ML-PBEsol+U predicts that tetragonal Cs5MnZrTaO5F6 in P4/nmm, tetragonal has a high-frequency relative permittivity of 3.31.